the Au (110)/single-layer SnO contact was studied in ML-r²SCAN+rVV10, where its unrelaxed interfacial cleavage energy equals 1.25 J/m2.
Within ML-HSE, BaGa2SiS11 in Pmc21 is found to have an E_f of -0.76 eV atom⁻¹.